Estimated by a model fitted to DFT

surrogate r²SCAN+rVV10 gives the CaAg(010)/Ir₃Si(101) interface an interfacial work of separation of 2.8 J/m².

surrogate r²SCAN+rVV10 predicts that the Ta₂AlC(0001)/LaB₆(111) interface has an interfacial work of separation of 4.33 J/m².

surrogate r²SCAN+rVV10 predicts that I-42d ZnSnAs2(110) on I4/mcm KInTe2(110) has an interfacial work of separation of 0.91 J/m².

surrogate r²SCAN+rVV10 gives Pnma NiGe(101) on Pnma Ir2Si(010) an interfacial work of separation of 3.61 J/m².